Estimates for ideal, clean interfaces

1. Pm-3m Sc3InN(110) on I4/mmm VNi3(112): ML-estimated r2SCAN+rVV10 work of separation 2.88 J/m²
2. Hf2N2S (0001) (P-3m1)/ThSiO4 (100) (I4_1/amd) stack: ML-estimated r2SCAN+rVV10 work of separation 1.55 J/m²
3. Cs2P3 (111) (Fmmm)/ScPtSb (110) (F-43m) stack: ML-estimated r2SCAN+rVV10 work of separation 0.84 J/m²
4. MnPd (101) (P4/mmm)/NiAs (10-11) (P6_3/mmc) stack: ML-estimated r2SCAN+rVV10 work of separation 2.78 J/m²
5. TiRe (110) (Pm-3m)/In6WO12 (12-3-1) (R-3) stack: ML-estimated r2SCAN+rVV10 (remark: this method failed a lab check: work of separation) work of separation 3.28 J/m²
6. W(110) on HfO2(100) (polar orthorhombic hafnia structure): ML-estimated r2SCAN+rVV10 (remark: this method failed a lab check: a work of adhesion's change between two substrates) work of separation 2.15 J/m²
7. Mo3B2 (201) (P4/mbm)/Y3Ge5 (001) (Fdd2) stack: ML-estimated r2SCAN+rVV10 work of separation 2.78 J/m²
8. ScPt (110) (Pm-3m)/MoO2 (10-1) (P2_1/c) stack: ML-estimated r2SCAN+rVV10 work of separation 2.81 J/m²
9. F-43m NbFeSb(110) on P63/mmc WSe2(0001): ML-estimated r2SCAN+rVV10 work of separation 0.64 J/m²
10. F-43m BeTe(111)B on P-3m1 CaI2(0001): ML-estimated r2SCAN+rVV10 work of separation 0.12 J/m²
11. WO2 (111) (tugarinovite structure) with a Cu3Au (111) overlayer: ML-estimated r2SCAN+rVV10 (remark: this method has passed no lab check, and failed one on pairs that react) work of separation 1.83 J/m²
12. Mo3Si (100) (Pm-3n)/TmAu (110) (Pm-3m) stack: ML-estimated r2SCAN+rVV10 work of separation 3.05 J/m²